## crystalline Ag3Cu on an amorphous HfO2 substrate, with 7 interfacial O atoms per nm²
ML-r2SCAN results
remark: a learned potential made the glass; this method failed a lab check
EWF: 6.13 eV